Surrogate-model predictions

Crystal & Method & Remark & Work per unit area to separate the interface into two free surfaces [J m-2] \\
\hline
zinc-blende BeTe(110)/orthorhombic GeS(100) stack & estimated r2SCAN+rVV10 & - & 0.27 \\
hexagonal MgB$_2$(0001)/cubic HfN(100) stack & estimated r2SCAN+rVV10 & - & 3.87 \\
perovskite Ti$_3$AlN(100)/tetragonal CuGaSe$_2$(110) stack & estimated r2SCAN+rVV10 & this method failed a lab check: work of separation & 1.64 \\
cubic HfN(100)/triclinic In$_4$Sn$_3$O$_{12}$(01$\bar{1}$) stack & estimated r2SCAN+rVV10 & this method failed a lab check: work of separation & 3.35 \\
rhombohedral Ba$_3$W$_2$O$_9$(01$\bar{1}$2)/zinc-blende ZnTe(110) stack & estimated r2SCAN+rVV10 & - & 0.49 \\
tetragonal PdHg(101)/tetragonal Fe$_2$B(001) stack & estimated r2SCAN+rVV10 & - & 2.89 \\
Fm-3m Al(110) on P42/mnm GeO2(100) & estimated r2SCAN+rVV10 & this method failed a lab check: work of separation & 1.65 \\
cubic Laves phase ZrW$_2$(110)/cubic GaP(100) stack & estimated r2SCAN+rVV10 & this method failed a lab check: work of separation & 4.49 \\
tetragonal ZrAl$_3$(001)/cubic LaS(100) stack & estimated r2SCAN+rVV10 & - & 1.93 \\
WC-type MoP(10$\bar{1}$0)/tetragonal CuGaS$_2$(101) stack & estimated r2SCAN+rVV10 & this method failed a lab check: work of separation & 0.95 \\
Pm-3m CuAu3(110) on R-3m KTbS2(10-14) & estimated r2SCAN+rVV10 & this method failed a lab check: work of separation & 1.24 \\
cubic YZn(100)/rhombohedral Ti$_2$O$_3$(0001) stack & estimated r2SCAN+rVV10 & - & 2.41 \\